Properties predicted by machine learning for materials that may not exist.

ML-r²SCAN+rVV10 run on monolayer GaTe on NbN(100) finished: work per unit area to rigidly separate the interface = 0.9 J m-2
ML-r²SCAN+rVV10 run on hexagonal ZnMnIn4Te8 (P63/m, No. 176), for T = 300 K finished: lattice thermal conductivity without isotope scattering = 1.6 W/(m K)
ML-r²SCAN+rVV10 run on tetragonal FrRb3O2 (P-4m2, No. 115) finished: m_e* = 0.4 m_0
ML-HSE06 run on Cs3PoF8 (I-42m) finished: estimated E_g = 1.1 eV
ML-HSE06 run on Mn3PdN (P-4m2) finished: estimated E_g = 0.0 eV
ML-r²SCAN with HSE06 band edges run on Sn on BAs(001) (remark: this method failed a lab check) finished: Schottky barrier height for electrons = 1.2 eV
ML-r²SCAN+rVV10 run on Sr3Pr2PdRhAu3 (C2221) finished: plasma frequency ω_p = 2.8 eV
ML-r2SCAN run on trigonal Ce4YInSiS2N2 (P3, No. 143) finished: formation energy per atom = -1.6 eV atom⁻¹
ML-r2SCAN run on Co5Ni2Rh (Pmmn) finished: formation energy per atom = 0.0 eV atom⁻¹
ML-HSE06 run on Ba5H4S2 (R-3m) finished: estimated E_g = 0.0 eV
ML-r2SCAN run on crystalline WTaC2 on top of a-ZrO2 (remark: a learned potential made the glass; this method failed a lab check) finished: effective work function = 4.0 eV
an ML model of a learned potential run on amorphous As58S37Se5 finished: dens. = 3.5 g/cc
ML-r²SCAN+U run on monoclinic Al2P2O7 (C2/c, No. 15) (remark: without LO-TO splitting) finished: ω_max(Γ) = 1206 1/cm
ML-r²SCAN+rVV10 with HSE06 band edges run on lead (111) on top of rutile-structured tin dioxide (101) finished: Schottky barrier height for electrons = -0.2 eV
ML-r²SCAN+rVV10 run on vanadium aluminum carbide (0001)/boron arsenide (111)B (remark: this method failed a lab check) finished: interface separation energy = 3.9 J m-2
ML-r²SCAN+D4 run on V2O2(OH)3 (Cm), (010) surface finished: ionization energy = 4.4 eV
ML-r2SCAN run on Ce6Fe6Si2Ge12C3 (P1), (110) surface finished: surface energy per unit area = 1.2 J m-2
ML-r²SCAN+rVV10 run on orthorhombic Fr2CoBrI3 (Amm2, No. 38) finished: m_e* = 24 m_0
ML-r²SCANh run on BaAl2Ti2O8 (P-3) (remark: without LO-TO splitting) finished: ω_max(Γ) = 1021 1/cm
ML-r²SCAN+rVV10 run on rhombohedral AcYSbAs (R3m, No. 160) finished: modulus of elasticity in shear = 40 GPa
ML-HSE06 run on orthorhombic Fr2CuBr2F2 (Cmce, No. 64) finished: estimated E_g = 3.0 eV
ML-r²SCAN+rVV10 with HSE06 band edges run on orthorhombic CuCrZrS4 (Imma, No. 74), P_S defect, at the allowed chemical potentials that minimize its formation energy (remark: further charges may be stable) finished: E_form (E_F at midgap) = 1.4 eV
ML-HSE06 run on hexagonal Cs3B6H12Se4Br(11-20) surface (P63mc, No. 186), from the bulk band edges finished: ionization energy = 6.3 eV
ML-r2SCAN run on Mg5Cu6Ga (Immm) finished: formation energy per atom = -0.1 eV atom⁻¹